Properties predicted by machine learning for known or invented materials (not simulated directly)

Task: estimate the ML-r2SCAN result for Y₆SiSe₃S₂ (C2/m, No. 12).
Answer: universal anisotropy index 1.00

Q: What does ML-r2SCAN give for Dy2Sn3La (R-3m)?
A: The universal anisotropy index is 1.12.